ML-r²SCAN gives LaTi2In6BC4 in Cmcm a plasma energy ħω_p of 3.8 eV. ML-r²SCAN gives BeInLa$_{3}$S$_{7}$ in P6$_{3}$, no. 173 (300 K) an isotopically pure lattice thermal conductivity of 1.7 W/mK.